monoclinic Ga1 S2 (Cc), Ga–S antisite pair, charge: 0 | ML-r2SCAN+rVV10 | formation energy of a close antisite pair: 2.91 eV
trigonal Ge3 O8 Sn1 (P3<sub>2</sub>21), Ge–Sn antisite pair, charge: 0 | ML-DFT (r2SCAN) | formation energy of a close antisite pair: 0.09 eV
hexagonal In1 La1 Rh2 Ru4 Sr1 Zn2 (P-6m2), La–In antisite pair, charge: 0 | ML-DFT (r2SCAN) | formation energy of a close antisite pair: 1.29 eV
tetragonal K1 O6 Pb1 Ta1 Ti1 (P4/mmm), Ta–Ti antisite pair, charge: 0 | ML-DFT (r2SCAN) | formation energy of a close antisite pair: 0.06 eV
hexagonal Ag2 Hf1 Ir4 O17 Pt5 (P-62m), Pt–Ir antisite pair, charge: 0 | ML-DFT (r2SCAN) | formation energy of a close antisite pair: 0.12 eV
NdFe4Sb12 skutterudite, neodymium–antimony anti-site defect pair, charge: 0 | ML-DFT (r2SCAN) | formation energy of a close antisite pair: 2.92 eV
orthorhombic Al2 O7 Ti2 (Cmc2<sub>1</sub>), Al–Ti antisite pair, charge: 0 | ML-DFT (r2SCAN) | formation energy of a close antisite pair: 0.60 eV
orthorhombic Pt1 Sc1 Si1 (Pnma), Pt–Si antisite pair, charge: 0 | ML-DFT (r2SCAN) | formation energy of a close antisite pair: 1.91 eV
Hf4Ag3 (P6/mmm), Ag and Hf on each other's sites, charge: 0 | ML-DFT (r2SCAN) | formation energy of a close antisite pair: 1.52 eV
Li2MnNpO6 (R3), O and Mn on each other's sites, charge: 0 | ML-DFT (r2SCAN) | formation energy of a close antisite pair: 7.61 eV
monoclinic ScNbO<sub>4</sub> (scandium orthoniobate) (C2/c), Sc–Nb antisite pair, charge: 0 | ML-DFT (r2SCAN) | formation energy of a close antisite pair: 1.17 eV
hexagonal B2 Mg1 Ni3 (P6<sub>4</sub>22), Mg–Ni antisite pair, charge: 0 | ML-DFT (r2SCAN) | formation energy of a close antisite pair: 2.39 eV
CdCa3O4 (P3m1), Cd and Ca on each other's sites, charge: 0 | ML-DFT (r2SCAN) | formation energy of a close antisite pair: -0.31 eV
tetragonal Pt3 Si1 (I4/mcm), Pt–Si antisite pair, charge: 0 | ML-DFT (r2SCAN) | formation energy of a close antisite pair: 2.32 eV
trigonal As1 Ga3 O14 Sn2 Sr3 (P321), Ga–Sn antisite pair, charge: 0 | ML-DFT (r2SCAN) | formation energy of a close antisite pair: 0.60 eV
MnCu5Sn2 (P4/mmm), Sn and Cu on each other's sites, charge: 0 | ML-DFT (r2SCAN) | formation energy of a close antisite pair: 0.80 eV